| compound | space group | system | theory | remark | transition level above valence band (+1/0) [eV] |
|---|---|---|---|---|---|
| orthorhombic Ge2 O13 Tm2 V5 | No. 19 | oxygen vacancy (Vac(O)) | ML-r²SCAN | further charges may be stable; 4f levels left out | 0.7 |